FePdB2 [Amm2, no. 38] | ML-r2SCAN | 66 component of the elastic stiffness tensor in Voigt notation: 130 GPa
Mn4Sb2O9 [P-3c1] | ML-r2SCAN+U | energy offset of the next same-spin conduction band: 1.5 eV
Sr6CaSn(BO3)6 [R-3, no. 148] | ML-r2SCAN | frequency of the most intense IR-active phonon: 1218 cm⁻¹
BaHf7IrO16 [P1, no. 1] | ML-r2SCAN shifted to the HSE06 gap | direct absorption edge (α = 10 μm⁻¹): 4.4 eV